Surrogate-model predictions

Fm-3m LaBi(100) on Fd-3m Si(111)
functional: estimated r2SCAN+rVV10
remark: this method failed a lab check: work of separation
work of separation: 1.74 J m-2

ScPt(110) [Pm3̄m] on SmSI(0001) [R3̄m]
functional: estimated r2SCAN+rVV10
remark: this method failed a lab check: work of separation
work of separation: 0.62 J m-2

KCl(100) [Fm3̄m] on Ca₃SnO(100) [Pm3̄m]
functional: estimated r2SCAN+rVV10
work of separation: 0.4 J m-2

VRh₃(110) [Pm3̄m] on ScPt(110) [Pm3̄m]
functional: estimated r2SCAN+rVV10
work of separation: 3.86 J m-2